Learned estimates of DFT results for known or invented materials (not simulated directly).

ML-r2SCAN+rVV10 predicts that ML MoSi2N4 contacted by CuZn(110) has an unrelaxed work of separation W_sep of 0.36 J/m^2.
ML-r2SCAN+rVV10 gives ML BiOI contacted by Cd(0001) an unrelaxed work of separation W_sep of 0.34 J/m^2.
ML-r2SCAN+rVV10 gives monolayer Bi2Te3 on Cd(0001) an unrelaxed work of separation W_sep of 0.47 J/m^2.
ML-r2SCAN+rVV10 gives ML WS2 contacted by Mo(110) an unrelaxed work of separation W_sep of 1.61 J/m^2.
ML-r2SCAN+rVV10 gives ML SnS2 contacted by TaSe2 an unrelaxed work of separation W_sep of 0.24 J/m^2.
ML-r2SCAN+rVV10 gives ML SnO contacted by W(111) an unrelaxed work of separation W_sep of 2.26 J/m^2.
ML-r2SCAN+rVV10 gives ML PtSe2 contacted by Re(10-10) an unrelaxed work of separation W_sep of 3.55 J/m^2.
ML-r2SCAN+rVV10 predicts that ML Bi2Se3 contacted by Rh(100) has an unrelaxed work of separation W_sep of 3.67 J/m^2.
ML-r2SCAN+rVV10 predicts that ML GaTe contacted by TiN(110) has an unrelaxed work of separation W_sep of 1.06 J/m^2.
ML-r2SCAN+rVV10 gives monolayer antimonene on Fe(110) an unrelaxed work of separation W_sep of 1.65 J/m^2.
ML-r2SCAN+rVV10 gives ML ZrSe2 contacted by Au(111) an unrelaxed work of separation W_sep of 0.65 J/m^2.
ML-r2SCAN+rVV10 predicts that ML HfSe2 contacted by Ti2CCl2 has an unrelaxed work of separation W_sep of 0.24 J/m^2.
ML-r2SCAN+rVV10 predicts that ML SnS2 contacted by Ni(111) has an unrelaxed work of separation W_sep of 2.83 J/m^2.
ML-r2SCAN+rVV10 gives ML WSSe (Se side down) contacted by Al(100) an unrelaxed work of separation W_sep of 0.37 J/m^2.
ML-r2SCAN+rVV10 predicts that ML ZrS2 contacted by Mo(110) has an unrelaxed work of separation W_sep of 2.50 J/m^2.
ML-r2SCAN+rVV10 gives ML α-In2Se3 (octahedral In down) contacted by Co(0001) an unrelaxed work of separation W_sep of 2.21 J/m^2.
ML-r2SCAN+rVV10 gives monolayer GeSe on Ag(111) an unrelaxed work of separation W_sep of 0.88 J/m^2.
ML-r2SCAN+rVV10 predicts that ML PdS2 contacted by HfN(100) has an unrelaxed work of separation W_sep of 3.61 J/m^2.
ML-r2SCAN+rVV10 predicts that monolayer PdSe2 on TiN(100) has an unrelaxed work of separation W_sep of 1.42 J/m^2.
ML-r2SCAN+rVV10 predicts that ML MoSi2N4 contacted by As(0001) has an unrelaxed work of separation W_sep of 0.26 J/m^2.
ML-r2SCAN+rVV10 gives ML PtSe2 contacted by Nb2CS2 an unrelaxed work of separation W_sep of 0.31 J/m^2.
ML-r2SCAN+rVV10 gives ML PbI2 contacted by NbS2 an unrelaxed work of separation W_sep of 0.20 J/m^2.
ML-r2SCAN+rVV10 gives ML Bi2Te3 contacted by Pt(100) an unrelaxed work of separation W_sep of 2.55 J/m^2.
ML-r2SCAN+rVV10 gives ML α-In2Se3 (octahedral In down) contacted by TiC(100) an unrelaxed work of separation W_sep of 0.57 J/m^2.
ML-r2SCAN+rVV10 predicts that ML GaTe contacted by Ru(10-10) has an unrelaxed work of separation W_sep of 1.61 J/m^2.
ML-r2SCAN+rVV10 gives ML MoSSe (Se side down) contacted by In(001) an unrelaxed work of separation W_sep of 0.41 J/m^2.
ML-r2SCAN+rVV10 predicts that ML phosphorene contacted by Cu(100) has an unrelaxed work of separation W_sep of 1.61 J/m^2.
ML-r2SCAN+rVV10 predicts that ML MoSSe (Se side down) contacted by Rh(110) has an unrelaxed work of separation W_sep of 1.57 J/m^2.
ML-r2SCAN+rVV10 predicts that monolayer GaS on ZrN(100) has an unrelaxed work of separation W_sep of 1.45 J/m^2.
ML-r2SCAN+rVV10 gives ML phosphorene contacted by Td-MoTe2 an unrelaxed work of separation W_sep of 0.30 J/m^2.
ML-r2SCAN+rVV10 gives ML HfS2 contacted by NbC(100) an unrelaxed work of separation W_sep of 0.94 J/m^2.
ML-r2SCAN+rVV10 predicts that ML BiOCl contacted by V(110) has an unrelaxed work of separation W_sep of 2.56 J/m^2.